Neural-network predictions (not first-principles results)

a-Zn–Mo–B (48 at.% Zn, 35 at.% Mo and 17 at.% B) by ML-r²SCAN (remark: a learned potential made the glass) → formation energy per atom 0.12 eV per atom